Compound, Symmetry, Case, Theory, Remark, Result
amorphous C65Mg35 oxynitride with 30% N, -, -, ML-r2SCAN+rVV10, a learned potential made the glass, formation energy per atom -1.90 eV/atom
Na3Sr2SbO6, "Fddd, no. 70", "Na–Sb antisite pair, charge: 0", ML-DFT-r2SCAN, -, formation energy of a close antisite pair 2.84 eV
Al2SnS4, "P43212, no. 96", -, ML-r2SCAN+rVV10, -, estimated energy gap 2.28 eV
ZrFeAl6, P4/mmm, (111) surface, ML-DFT-r2SCAN, -, E_vac − EF 4.25 eV
monolayer arsenene on NbC(100), -, -, ML-r2SCAN+rVV10, -, unrelaxed work of adhesion 0.82 J/m^2
La3Au/a-HfO2 interface, -, -, ML-DFT-r2SCAN, a learned potential made the glass; this method failed a lab check, effective workfunction Φ_eff 3.28 eV
film of nickel(111) on lanthanum aluminate (10−10), -, -, ML-r2SCAN+rVV10, this method failed a lab check, interfacial cleavage energy 1.24 J/m^2
a-W18.2Si4.7Ti3.6Pb1.1O72.4, -, -, ML-r2SCAN with HSE06's shift, a learned potential made the glass; this method failed a lab check, estimated optical band gap Eg from the Tauc plot 4.11 eV
ZnNiVO(PO4)2(101) surface, "Pnma, no. 62", from the bulk band edges, ML-DFT-HSE06, -, valence band maximum below the vacuum level 7.73 eV
stack with a mixed oxide of lithium (75%) and titanium (25%) between amorphous SiO2 and amorphous HfO2, -, -, ML-DFT-r2SCAN, a learned potential made the glass; this method failed a lab check; the HfO2 is largely crystalline, Vth shift -0.780 V
Sc5ZrN4, P2/m, (001) surface, ML-r2SCAN+rVV10, -, surface energy 1.86 J/m^2
Ta2IrGa3, P63/mmc, (21-30) surface, ML-DFT-r2SCAN, -, surface energy 1.84 J/m^2
In0.6875Ga0.3125As/Al0.625Ga0.375As0.8125Sb0.1875 heterojunction on a (001) InP substrate, -, -, ML-HSE06 + SOC, this method failed a lab check, barrier height for holes going from In0.6875Ga0.3125As to Al0.625Ga0.375As0.8125Sb0.1875 0.08 eV
Pb5Hf5O14, "P1, no. 1", -, ML-r2SCAN+U, without LO-TO splitting, top zone-centre optical mode 763 cm^-1
CsK2RbReTcH18, "P-1, no. 2", -, ML-DFT-r2SCAN, -, static εr 6.53
"Ba4Sb2O(001) [I4/mmm]/CdZnTe2(100) [P-4m2] [zincblende (110)] interface, lattice match 3", -, -, ML-r2SCAN+rVV10 with HSE06 band edges, -, barrier height for holes going from Ba4Sb2O to CdZnTe2 0.58 eV